Estimates, from a fitted model

Note that the room-temperature ML-estimated second-order elastic constant C44 of AlRh₃ is 120 GPa.